Calculated results with some random noise added

compound; case; theory; remark; transition level above valence band (+1/0) [eV]
monoclinic HfO2; Zr_Hf substitutional defect and the Li_i defect on neighbouring sites; approximate HSE06; some electrons of Zr_Hf–Li_i(0) may be the host's own; 5.67